Estimates, from a fitted model

Columns: ML-estimated κ_L [W m⁻¹ K⁻¹]; ML-estimated point of fusion [kelvins]
K2Sr5Sb6 | 1.03, 1326
GeSbTe3 (#148) | 0.77, 779
Ce0.91Ni0.2Fe3.8Sb11.97 | 1.44, 1191
ErAl7Sr5 | 1.90, 1233
Sr0.752Ba0.188Fe4Sb12.08 (#204) | 1.65, 1147
SnCu3P7 | 3.94, 1040
Lu0.8Ti2.2Pt5 | 2.79, 2030
CeNbSn | 3.99, 1826
TbGePd (#186) | 3.34, 1798
TiGaRu2 | 11.4, 2033
Ba3SrIr2O9 | 1.56, 1790
Be2InSbS5 (Cmc21) | 2.36, 1166
SeMgSb | 2.64, 1247
Ba5Sn2Sb6 (#55) | 0.84, 1292
Ta0.648Nb0.162CoSb (#216) | 2.85, 1619
SbSnBr | 1.00, 647
KN7 (Pbcm) | 1.98, 492
GaAs0.46Bi0.54 (F-43m) | 6.2, 870
NaOs0.02Fe0.98As | 4.05, 1240
Sb3Ni0.11Co0.89 | 5.8, 1079
Y2Ni12Pt7 | 4.95, 1712
CaZn2Bi2 (P-3m1) | 1.91, 1036
CoSn2S4 | 2.65, 995
MgCu2SnTe4 | 2.79, 981
NPdSb6 (Im-3) | 0.98, 749
Sb2GaS | 2.78, 949
ErCuSb2 | 2.45, 1367
Sr5B2Sb6 | 1.14, 1250
YbGe2P2 | 6.2, 1373
Nd0.85FeSb12Ru3 | 1.35, 1284
CsGaBi4 | 0.67, 670
SrGa2As2 | 4.63, 1396